Estimates from a network trained on simulations for materials that may not exist:

ML-DFT (r2SCAN) gives the chromium iron rhodium silicide CrFeRhSi (space group #216) a spin polarization P of the electric current of 94 %. ML-DFT (r2SCAN) predicts that the Rh-Hf-Ni compound Rh2HfNi (space group #225) has a spin polarization P of the electric current of 5 %. ML-DFT (r2SCAN) predicts that the Cu-Ni-Pt compound Cu3NiPt (space group #11) has a spin polarization P of the electric current of 41 %. ML-r2SCAN+U predicts that the manganese platinum iridium oxide MnPtIrO6 (space group #163) has a spin polarization P of the electric current of 100 %. ML-r2SCAN+rVV10 gives Ca2CdFeCu2 (space group Pm) a spin polarization P of the electric current of 31 %. ML-DFT (r2SCAN) gives the V-Au-Al compound V3Au8Al (space group #156) a spin polarization P of the electric current of -8 %. ML-DFT (r2SCAN) gives Hf3Zr3Mn2Pd24 (space group Pnma) a spin polarization P of the electric current of 5 %. ML-DFT (r2SCAN) gives Y2Al2Co15 (space group R-3m) a spin polarization P of the electric current of 79 %. ML-DFT (r2SCAN) predicts that Zn2Cr5Ga5Sb5W3 (space group #38) has a spin polarization P of the electric current of -9 %. ML-DFT (r2SCAN) gives Ca8Ta2FeCu2S (space group P4/mmm) a spin polarization P of the electric current of -3 %. ML-DFT (r2SCAN) gives the scandium silver iridium oxide Sc2AgIrO6 (space group #225) a spin polarization P of the electric current of -100 %. ML-DFT (r2SCAN) gives the barium copper manganese selenide BaCuMnSe3 (space group #2) a spin polarization P of the electric current of 98 %.